Estimated by a model fitted to DFT

Task: estimate the ML-estimated r²SCAN+rVV10 result for monoclinic Nb<sub>6</sub>C<sub>5</sub>(110) on an orthorhombic RuB<sub>2</sub>(100) substrate.
Answer: interfacial work of separation 3.69 J m-2

Task: estimate the ML-estimated r²SCAN+rVV10 result for orthorhombic Cu<sub>2</sub>SnTe<sub>3</sub>(010) on a cubic GaN(100) substrate (remark: this method failed a lab check: work of separation).
Answer: interfacial work of separation 2.03 J m-2

Q: What does ML-estimated r²SCAN+rVV10 give for orthorhombic Ag<sub>3</sub>Sn(001) on an orthorhombic Sr<sub>3</sub>Sn<sub>2</sub>O<sub>7</sub>(100) substrate (remark: this method failed a lab check: work of separation)?
A: The interfacial work of separation is 0.68 J m-2.

Task: estimate the ML-estimated r²SCAN+rVV10 result for cubic LuPd(110) on a fluorite CaF<sub>2</sub>(110) substrate (remark: this method failed a lab check: work of separation).
Answer: interfacial work of separation 1.07 J m-2

Task: estimate the ML-estimated r²SCAN+rVV10 result for monoclinic MgWO<sub>4</sub>(010) on a tetragonal KrF<sub>2</sub>(101) substrate.
Answer: interfacial work of separation 0.39 J m-2

Task: estimate the ML-estimated r²SCAN+rVV10 result for I-4 Zr3Te(100) on P6/mmm BaAg5(10-10).
Answer: interfacial work of separation 1.96 J m-2

Task: estimate the ML-estimated r²SCAN+rVV10 result for hexagonal Ta<sub>3</sub>AlC<sub>2</sub>(0001) on a cubic Rb<sub>2</sub>Se(111) substrate (remark: this method failed a lab check: work of separation).
Answer: interfacial work of separation 0.37 J m-2

Task: estimate the ML-estimated r²SCAN+rVV10 result for cubic YPd<sub>3</sub>(111) on a CsCl-type TmTl(110) substrate.
Answer: interfacial work of separation 2.68 J m-2

Q: What does ML-estimated r²SCAN+rVV10 give for orthorhombic Cu<sub>2</sub>GeTe<sub>3</sub>(101) on a cubic Nb<sub>3</sub>Sn(111) substrate?
A: The interfacial work of separation is 3.05 J m-2.

Q: What does ML-estimated r²SCAN+rVV10 give for P4/mmm FePt(001) on P63/mmc NiSb(10-11)?
A: The interfacial work of separation is 3.49 J m-2.

Q: What does ML-estimated r²SCAN+rVV10 give for orthorhombic CaBr<sub>2</sub>(100) on an orthorhombic BiF<sub>3</sub>(100) substrate?
A: The interfacial work of separation is 0.78 J m-2.

Q: What does ML-estimated r²SCAN+rVV10 give for Cmcm TiSi2(010) on Fm-3m CaS(100) (remark: this method failed a lab check: work of separation)?
A: The interfacial work of separation is 0.89 J m-2.

Q: What does ML-estimated r²SCAN+rVV10 give for I4/m Hf5Te4(110) on Cmcm ScGe2(010)?
A: The interfacial work of separation is 1.52 J m-2.

Q: What does ML-estimated r²SCAN+rVV10 give for fcc Pd(110) on a tetragonal KN<sub>3</sub>(100) substrate (remark: this method failed a lab check: work of separation)?
A: The interfacial work of separation is 0.82 J m-2.

Q: What does ML-estimated r²SCAN+rVV10 give for P63/mmc Ti2AlN(0001) on P-31m Li2ZrF6(10-10) (remark: this method failed a lab check: work of separation)?
A: The interfacial work of separation is 0.58 J m-2.

Task: estimate the ML-estimated r²SCAN+rVV10 result for Pm-3m TmIn3(111) on Cmcm Zr3AlN(001).
Answer: interfacial work of separation 2.55 J m-2

Q: What does ML-estimated r²SCAN+rVV10 give for tetragonal NbP(001) on a cubic V<sub>3</sub>Ge(111) substrate?
A: The interfacial work of separation is 4.81 J m-2.

Task: estimate the ML-estimated r²SCAN+rVV10 result for D022 NbGa<sub>3</sub>(001) on a C15 HfMo<sub>2</sub>(111) substrate.
Answer: interfacial work of separation 4.63 J m-2

Task: estimate the ML-estimated r²SCAN+rVV10 result for tetragonal Cu<sub>2</sub>WS<sub>4</sub>(001) on a cubic Na<sub>2</sub>S(111) substrate.
Answer: interfacial work of separation 0.25 J m-2

Q: What does ML-estimated r²SCAN+rVV10 give for rock-salt NdSb(100) on a hcp Er(10-11) substrate?
A: The interfacial work of separation is 1.75 J m-2.

Q: What does ML-estimated r²SCAN+rVV10 give for hexagonal Ta<sub>2</sub>AlC(0001) on a cubic AlAs(111)B substrate (remark: this method failed a lab check: work of separation)?
A: The interfacial work of separation is 3.46 J m-2.

Task: estimate the ML-estimated r²SCAN+rVV10 result for Pm-3m ThTe(110) on Fm-3m TiN(100).
Answer: interfacial work of separation 1.27 J m-2

Task: estimate the ML-estimated r²SCAN+rVV10 result for Fm-3m Ir(100) on I41/a CaMoO4(101) (remark: this method failed a lab check: work of separation).
Answer: interfacial work of separation 0.93 J m-2

Q: What does ML-estimated r²SCAN+rVV10 give for hexagonal AuSn(10-10) on an orthorhombic Bi<sub>2</sub>TeO<sub>6</sub>(110) substrate (remark: this method failed a lab check: work of separation)?
A: The interfacial work of separation is 1.61 J m-2.

Q: What does ML-estimated r²SCAN+rVV10 give for the Ti-terminated Ti<sub>3</sub>SiC<sub>2</sub>(0001) (312 MAX type)/CuPd(110) interface (remark: this method has passed no lab check, and failed one on pairs that react)?
A: The interfacial work of separation is 4.73 J m-2.

Q: What does ML-estimated r²SCAN+rVV10 give for Im-3m Cr(100) on Pnnm CuSe2(001)?
A: The interfacial work of separation is 3.1 J m-2.

Q: What does ML-estimated r²SCAN+rVV10 give for cubic CsBr(110) on a half-Heusler LiZnN(110) substrate?
A: The interfacial work of separation is 0.46 J m-2.

Q: What does ML-estimated r²SCAN+rVV10 give for cubic Pd<sub>3</sub>Sn(110) on a trigonal La<sub>2</sub>O<sub>3</sub>(01-11) substrate (remark: this method failed a lab check: work of separation)?
A: The interfacial work of separation is 1.17 J m-2.

Task: estimate the ML-estimated r²SCAN+rVV10 result for orthorhombic Ir<sub>2</sub>Si(100) on an orthorhombic CoB(210) substrate.
Answer: interfacial work of separation 4.42 J m-2

Q: What does ML-estimated r²SCAN+rVV10 give for hexagonal TiB<sub>2</sub>(0001) on a cubic InSb(111)A substrate (remark: this method failed a lab check: work of separation)?
A: The interfacial work of separation is 2.98 J m-2.

Q: What does ML-estimated r²SCAN+rVV10 give for half-Heusler LiAlSi(100) on a β-ThCl<sub>4</sub>(001) substrate?
A: The interfacial work of separation is 0.73 J m-2.

Task: estimate the ML-estimated r²SCAN+rVV10 result for hexagonal WC(10-10) on a cubic NaCl(110) substrate (remark: this method failed a lab check: work of separation).
Answer: interfacial work of separation 0.35 J m-2